compound, space group, case, method, result
yttrium iron oxide (YFeO₂), "R3̄m, no. 166", "migration of the yttrium interstitial, ion charge: 1, path: the easiest", ML-r2SCAN on a learned potential's paths, migration barrier 1.7 eV
O dissolved in Al at 400 K, -, -, ML-DFT-r2SCAN, grain-boundary segregation free energy ΔG_seg -0.4 eV